crystal  method  remark  result
Hg₀.₅₆₂₅Cd₀.₄₃₇₅S₀.₃₇₅Te₀.₆₂₅/GaSb interface (substrate: CdS₀.₄₃₇₅Te₀.₅₆₂₅(001))  ML-HSE06+SOC  this method failed a lab check  valence band offset of Hg₀.₅₆₂₅Cd₀.₄₃₇₅S₀.₃₇₅Te₀.₆₂₅ with respect to GaSb -0.60 eV
InAs₀.₅P₀.₃₁₂₅Sb₀.₁₈₇₅/InAs interface (substrate: InAs₀.₅₆₂₅Sb₀.₄₃₇₅(001))  ML-HSE06+SOC  this method failed a lab check  valence band offset of InAs₀.₅P₀.₃₁₂₅Sb₀.₁₈₇₅ with respect to InAs 0.06 eV
In₀.₅Al₀.₁₂₅Ga₀.₃₇₅P/In₀.₁₈₇₅Al₀.₃₁₂₅Ga₀.₅As interface (substrate: GaAs(001))  ML-HSE06+SOC  this method failed a lab check  valence band offset of In₀.₅Al₀.₁₂₅Ga₀.₃₇₅P with respect to In₀.₁₈₇₅Al₀.₃₁₂₅Ga₀.₅As -0.46 eV
InAs₁₋ₓSbₓ (x = 0.125)/In₀.₁₈₇₅Al₀.₈₁₂₅As₀.₄₃₇₅Sb₀.₅₆₂₅ interface (substrate: InP(001))  ML-HSE06+SOC  this method failed a lab check  valence band offset of InAs₀.₈₇₅Sb₀.₁₂₅ with respect to In₀.₁₈₇₅Al₀.₈₁₂₅As₀.₄₃₇₅Sb₀.₅₆₂₅ 0.14 eV
In₀.₉₃₇₅Al₀.₀₆₂₅As₀.₇₅P₀.₂₅/InₓGa₁₋ₓAs (x = 0.6875) interface (substrate: AlP(001))  ML-HSE06+SOC  this method failed a lab check  valence band offset of In₀.₉₃₇₅Al₀.₀₆₂₅As₀.₇₅P₀.₂₅ with respect to In₀.₆₈₇₅Ga₀.₃₁₂₅As -0.09 eV
In₀.₁₈₇₅Al₀.₄₃₇₅Ga₀.₃₇₅As/InₓAl₁₋ₓAs (x = 0.625) interface (substrate: GaAs(001))  ML-HSE06+SOC  this method failed a lab check  valence band offset of In₀.₁₈₇₅Al₀.₄₃₇₅Ga₀.₃₇₅As with respect to In₀.₆₂₅Al₀.₃₇₅As -0.18 eV
MgTe/Zn0.1875Cd0.8125Te on CdTe(001)  ML-HSE06+SOC  this method failed a lab check  valence band offset of MgTe with respect to Zn₀.₁₈₇₅Cd₀.₈₁₂₅Te -0.69 eV
In₀.₂₅Ga₀.₇₅As₀.₀₆₂₅Sb₀.₉₃₇₅/InₓGa₁₋ₓSb (x = 0.0625) interface (substrate: GaSb(001))  ML-HSE06+SOC  this method failed a lab check  valence band offset of In₀.₂₅Ga₀.₇₅As₀.₀₆₂₅Sb₀.₉₃₇₅ with respect to In₀.₀₆₂₅Ga₀.₉₃₇₅Sb 0.03 eV
In0.5Ga0.5Sb/InAs on GaAs(001)  ML-HSE06+SOC  this method failed a lab check  valence band offset of In₀.₅Ga₀.₅Sb with respect to InAs 0.98 eV
In₀.₄₃₇₅Al₀.₅₆₂₅As₀.₆₈₇₅Sb₀.₃₁₂₅/ZnₓCd₁₋ₓSe (x = 0.4375) interface (substrate: InAs₀.₅₆₂₅P₀.₄₃₇₅(110))  ML-HSE06+SOC  this method failed a lab check  valence band offset of In₀.₄₃₇₅Al₀.₅₆₂₅As₀.₆₈₇₅Sb₀.₃₁₂₅ with respect to Zn₀.₄₃₇₅Cd₀.₅₆₂₅Se 0.96 eV
Zn0.25Cd0.75S0.5Te0.5/InAs0.9375Sb0.0625 on In0.75Al0.25As(001)  ML-HSE06+SOC  this method failed a lab check  valence band offset of Zn₀.₂₅Cd₀.₇₅S₀.₅Te₀.₅ with respect to InAs₀.₉₃₇₅Sb₀.₀₆₂₅ -0.53 eV
Hg₀.₀₆₂₅Cd₀.₉₃₇₅S₀.₂₅Se₀.₇₅/AlₓGa₁₋ₓSb (x = 0.6875) interface (substrate: InP₀.₅₆₂₅Sb₀.₄₃₇₅(001))  ML-HSE06+SOC  this method failed a lab check  valence band offset of Hg₀.₀₆₂₅Cd₀.₉₃₇₅S₀.₂₅Se₀.₇₅ with respect to Al₀.₆₈₇₅Ga₀.₃₁₂₅Sb -1.19 eV